Approximate values from a learned model.

| Compound | Theory | Remark | Schottky barrier Φ$_n$ [eV] |
|---|---|---|---|
| hexagonal Ti$_2$AlC(0001)/cubic carbon(100) stack | ML-r2SCAN+rVV10 with HSE06 band edges | this method failed a lab check | 4.19 |
| tetragonal TaNi$_2$(001)/tetragonal Bi$_2$OS$_2$(001) stack | ML-r2SCAN+rVV10 with HSE06 band edges | this method failed a lab check | -0.37 |
| P4/nmm ZrSiS(001) on F-43m BeS(110) | ML-r2SCAN+rVV10 with HSE06 band edges | this method failed a lab check | 1.75 |
| P6/mmm YSi2(10-11) on Fm-3m SrPo(100) | ML-r2SCAN+rVV10 with HSE06 band edges | this method failed a lab check | 1.00 |
| orthorhombic dicobalt silicide (100)/orthorhombic sodium pentasulfide (110) stack | ML-r2SCAN+rVV10 with HSE06 band edges | this method failed a lab check | 1.75 |
| hexagonal Nb$_4$AlC$_3$(0001)/hexagonal beryllium oxide (10$\bar{1}$0) stack, lattice match 3 | ML-r2SCAN+rVV10 with HSE06 band edges | this method failed a lab check | 4.71 |
| P63/mmc Hf(0001) on P63/m Ba4Ta2O9(0001) | ML-r2SCAN+rVV10 with HSE06 band edges | this method failed a lab check | 2.67 |
| hexagonal ruthenium(10$\bar{1}$0)/orthorhombic disilicon dinitride oxide (010) stack, lattice match 2 | ML-r2SCAN+rVV10 with HSE06 band edges | this method failed a lab check | 4.20 |